| Compound | Symmetry | Functional | Remark | Absolute spin polarisation at the Fermi level [%] |
|---|---|---|---|---|
| VRh2Ti intermetallic | R-3m | ML-PBEsol | - | 1.0 |
| Ti3Cr7Ir intermetallic | C2/m | ML-r2SCAN | - | 0.8 |
| Pb8Ru | C2/m | ML-r2SCAN | - | 2.1 |
| DyNi2Ga3 intermetallic | P6/mmm | ML-r2SCAN | 4f moments left out | 3.1 |
| LuCo4B | P6/mmm | ML-PBEsol | - | 46.9 |
| CuCo3Al2 intermetallic | P-3m1 | ML-revTPSS | - | 1.4 |
| niobium cobalt silicide Nb2Co3Si5 | I4/mmm | ML-r2SCAN | - | 2.2 |
| Ni8Zn4TiTa3N4 | P-3m1 | ML-r2SCAN | - | 5.6 |